# Estimates from a network trained on simulations for real and hypothetical materials

With ML-r2SCAN+rVV10 with HSE06 band edges, we obtain for P6/mmm YGa2(0001) on P63mc AlN(10-10) (remark: this method failed a lab check) a Schottky barrier Φn of 2.35 eV.